rhombohedral Tm5Lu3O12 (space group R-3) by ML-r2SCAN meta-GGA → bulk modulus 164 GPa
monoclinic Ho4BiAs2Se (space group P2/m) by ML-r2SCAN+rVV10 → bulk modulus 81 GPa
rhombohedral Mg2Al2C2S (space group R-3m) by ML-r2SCAN+rVV10 → bulk modulus 123 GPa
InMoTh3N5 (space group R3m) by ML-r2SCAN meta-GGA → bulk modulus 137 GPa